At the ML-r2SCAN+rVV10 level, cubic NdHg(110)/tetragonal AlInP₂(100) [zincblende (110)] (remark: this method failed a lab check) shows a work of separation of 1.86 J/m².
According to ML-r2SCAN+rVV10, cubic Pd(110)/orthorhombic CaSO₄(010) (remark: this method failed a lab check) has a work of separation of 0.60 J/m².
At the ML-r2SCAN+rVV10 level, I-42d CuInSe2(110) on F-43m CdS(111)A (remark: this method failed a lab check) shows a work of separation of 0.77 J/m².
At the ML-r2SCAN+rVV10 level, monoclinic SrSiO₃(100)/orthorhombic Ba₂ZnSb₂(010), coincidence cell 2 (remark: this method failed a lab check) shows a work of separation of 0.67 J/m².
At the ML-r2SCAN+rVV10 level, cubic Ar(100)/PtSb₂(100) (Pa-3) (remark: this method failed a lab check) shows a work of separation of 0.14 J/m².
At the ML-r2SCAN+rVV10 level, cubic BeS(110)/Ra₂Tb₂O₅(10-1) (P2₁/c) (remark: this method failed a lab check) shows a work of separation of 1.02 J/m².
According to ML-r2SCAN+rVV10, cubic PbF₂(111)/TiSi₂(021) (Cmcm) (remark: this method failed a lab check) has a work of separation of 0.89 J/m².
According to ML-r2SCAN+rVV10, orthorhombic Ag₃AsS₄(110)/cubic Li₂AgSb(110) (remark: this method failed a lab check) has a work of separation of 0.89 J/m².
According to ML-r2SCAN+rVV10, tetragonal CrO₂(110)/cubic ZrN(100) (remark: this method failed a lab check) has a work of separation of 3.69 J/m².
At the ML-r2SCAN+rVV10 level, monoclinic BaO₂H₂(10-1)/TiO₂(101) (I4₁/amd) (remark: this method failed a lab check) shows a work of separation of 0.99 J/m².
At the ML-r2SCAN+rVV10 level, cubic PdGa(100)/cubic SrF₂(110) (remark: this method failed a lab check) shows a work of separation of 0.54 J/m².
At the ML-r2SCAN+rVV10 level, Pnma TiSi(210) on Pnma GeSe(100) (remark: this method failed a lab check) shows a work of separation of 0.96 J/m².